Machine-learning estimates, not calculations

A nearest-neighbor pair of substitutional N on the O sublattice and a N_O substitution in baddeleyite-type HfO2 was studied in estimated HSE06 (remark: shallow levels aren't counted), where its +4/+3 thermodynamic level (from VBM) equals 1.28 eV. Within ML-HSE06, Cu on La's site next to interstitial K in hexagonal La2O3 (remark: shallow levels aren't counted) is found to have an energy of the +1/0 transition above the valence band top of 1.32 eV. Within estimated HSE06, the 1NN complex of Ti substituting for Zn with the B-on-Zn substitution in zinc-blende ZnSe (remark: shallow levels aren't counted) is found to have a location of ε(+2/+1) above the valence band edge of 1.21 eV. A Ga_Al substitution paired with a vacant arsenic site in zinc-blende AlAs (space group F-43m) was studied in ML-estimated HSE06 (remark: shallow levels aren't counted), where its position of the +3/+1 level above the VBM equals 0.19 eV. Within estimated HSE06, the Al-on-Zn substitution and Li on the In sublattice on neighbouring sites in InGaZnO4 (space group P2/m) (an ordered alloy) (remark: shallow levels aren't counted) is found to have a thermodynamic +1/0 level above the valence band of 0.4 eV. Within ML-HSE06, the Al_Si substitutional defect as a nearest neighbour of the Y_Zr substitutional defect in zircon (ZrSiO4) (remark: shallow levels aren't counted) is found to have a transition level above valence band (0/-1) of 0.57 eV. Substitutional Mg on the Ga site with Ni on the Ga sublattice as its nearest neighbour in hexagonal GaN was studied in ML-estimated HSE06 (remark: shallow levels aren't counted), where its position of the -1/-2 level above the VBM equals 1.48 eV. Se at a site normally held by O immediately neighbouring the Te_O substitutional defect in Si2N2O (space group Cmc21) was studied in surrogate HSE06 (remark: shallow levels aren't counted), where its transition level above valence band (+2/+1) equals 0.93 eV.